Neural-network predictions for known or invented materials

ML-r²SCAN gives Mg30Si2Te9Se22 (P21) (at 300 K) a κ_lat without phonon-isotope scattering of 3.8 W/mK.
ML-r²SCAN gives rhombohedral Li3MnO4·6H2O (R3) (at 300 K) a κ_lat without phonon-isotope scattering of 2.70 W/mK.
ML-r2SCAN+rVV10 gives orthorhombic TaCs3Te4 (Pnma) (at 300 K) a κ_lat without phonon-isotope scattering of 0.240 W/mK.
ML-r2SCAN+rVV10 predicts that triclinic HgCu2GeTe2S2 (P1) (at 300 K) has a κ_lat without phonon-isotope scattering of 1.37 W/mK.
ML-r²SCAN gives triclinic Mn7Ca8As2N2O9 (P-1) (at 300 K) a κ_lat without phonon-isotope scattering of 3.8 W/mK.
ML-r2SCAN+rVV10 predicts that cubic Al3LuSb4 (P-43m) (temperature: 300) has an average lattice thermal conductivity κL at room temperature without isotope scattering (Boltzmann transport equation, r2SCAN) of 8.9 W/mK.
ML-r2SCAN+U predicts that triclinic Mn8Sr13O30 (P-1) (at 300 K) has a κ_lat without phonon-isotope scattering of 1.86 W/mK.
ML-r²SCAN predicts that rhombohedral Zn2AgBSe4 (R-3m) (at 300 K) has a κ_lat without phonon-isotope scattering of 1.05 W/mK.
ML-r²SCAN predicts that trigonal Sc3Cs3Te2Se4 (P-3m1) (at 300 K) has a κ_lat without phonon-isotope scattering of 1.66 W/mK.
ML-r2SCAN+rVV10 predicts that Sn4Te3Se (Pmm2) (temperature: 300) has an average lattice thermal conductivity κL at room temperature without isotope scattering (Boltzmann transport equation, r2SCAN) of 1.39 W/mK.
ML-r²SCAN predicts that tetragonal BeAsP (P41212) (temperature: 300) has an average lattice thermal conductivity κL at room temperature without isotope scattering (Boltzmann transport equation, r2SCAN) of 40 W/mK.
ML-r²SCAN predicts that Ra3La(YO3)3 (R-3) (temperature: 300) has an average lattice thermal conductivity κL at room temperature without isotope scattering (Boltzmann transport equation, r2SCAN) of 1.46 W/mK.
ML-r²SCAN gives triclinic InCuSi4P4 (P1) (temperature: 300) an average lattice thermal conductivity κL at room temperature without isotope scattering (Boltzmann transport equation, r2SCAN) of 14.4 W/mK.
ML-r2SCAN+rVV10 gives tetragonal CdLiRbTe2 (I-4) (temperature: 300) an average lattice thermal conductivity κL at room temperature without isotope scattering (Boltzmann transport equation, r2SCAN) of 0.91 W/mK.
ML-r²SCAN predicts that trigonal SiHg2O4 (P312) has an average lattice thermal conductivity κL at room temperature without isotope scattering (Boltzmann transport equation, r2SCAN) of 2.46 W/mK.
ML-r²SCAN gives triclinic PdAl3Ba6Cs2Se11 (P-1) (at 300 K) a κ_lat without phonon-isotope scattering of 0.50 W/mK.
ML-r2SCAN+rVV10 gives orthorhombic Cu4Mg2Ca2Si3Se4S8 (Pmm2) (temperature: 300) an average lattice thermal conductivity κL at room temperature without isotope scattering (Boltzmann transport equation, r2SCAN) of 1.30 W/mK.
ML-r²SCAN predicts that monoclinic Mo6ZrS15O5 (P21/c) has an average lattice thermal conductivity κL at room temperature without isotope scattering (Boltzmann transport equation, r2SCAN) of 6.1 W/mK.
ML-r²SCAN predicts that monoclinic NbIn2LiO6 (P21/c) (at 300 K) has a κ_lat without phonon-isotope scattering of 2.36 W/mK.
ML-r²SCAN gives rhombohedral GaNaS2 (R-3m) (at 300 K) a κ_lat without phonon-isotope scattering of 2.71 W/mK.
ML-r²SCAN gives orthorhombic In2PbO4 (Pnma) (at 300 K) a κ_lat without phonon-isotope scattering of 2.04 W/mK.
ML-r²SCAN predicts that orthorhombic Hg4Sn3BeTe6S2 (Pmmn) (at 300 K) has a κ_lat without phonon-isotope scattering of 0.43 W/mK.
ML-r2SCAN+U gives triclinic MnNa6F12 (P-1) (at 300 K) a κ_lat without phonon-isotope scattering of 1.17 W/mK.
ML-r²SCAN predicts that tetragonal Ga2Al2BaAs2O12 (P4/nmm) (at 300 K) has a κ_lat without phonon-isotope scattering of 9.3 W/mK.